* Br1 Ga1 Se1 [R3c, No. 161]: ML-r2SCAN+D4 K$_0$ 18.6 GPa
* Cu3 N1 O8 P1 [P2$_1$/c, No. 14]: ML-r²SCAN K$_0$ 76 GPa
* B1 Ca2 I1 N2 [R$\bar{3}$m, No. 166]: ML-r²SCAN K$_0$ 51.1 GPa
* Rb2Er2Co10SnS17 [Pmc21]: ML-r²SCAN K$_0$ 47.0 GPa